# Output of a DFT surrogate for possibly hypothetical materials (not calculations)

[ML-r2SCAN] Co2RhIr9 (P4/mmm): volumetric mass density = 19.5 g/cm^3
[ML-r2SCAN+U] Zn2PbF8 (C2/m, no. 12): phonon free energy Fph(1000 K) = -313 meV per atom
[ML-r2SCAN+rVV10 and r2SCAN] KCuMgS2 (P-1): e⁻ polaron binding energy = 46 meV
[ML-r2SCAN+U] MnFeMoS3O3 (P42nm, no. 102), at 300 K: lattice thermal diffusivity = 2.89 mm²/s
[ML-r2SCAN shifted to the HSE06 gap] BaMg2P2 (Pnma, no. 62): refractive index nc at 589 nm = 3.14
[ML-r2SCAN+rVV10 and r2SCAN] LiZnGaAs2 (I212121, no. 24): hole polaron effective mass = 0.301 mₑ
[ML-r2SCAN with HSE06 band edges] zinc sulfide (F-43m, no. 216), Fe_Zn defect (remark: further charges may be stable): trap depth Ec − Et (1+/0) = 2.46 eV
[ML-r2SCAN and PBEsol+U] IrGaV3Se8 (R3m, no. 160): highest piezoelectric harvester figure of merit = 0.21 GPa
[ML-r2SCAN+U] Sr2BiAsO6 (I4/m): phonon free energy Fph(100 K) = 52.3 meV per atom
[ML-r2SCAN+rVV10] Ag2InSbS4 (Pmn21, no. 31): valence band DOS mass = 1.74 mₑ
[ML-r2SCAN] Li4Ni6IrRh (P-62m, no. 189): imaginary part of the dielectric constant due to interband transitions at 5 eV = 5.13
[ML-r2SCAN] Mn15Al4Ga6Sn10 (Fmmm): DOS-weighted average phonon frequency ωav = 157 1/cm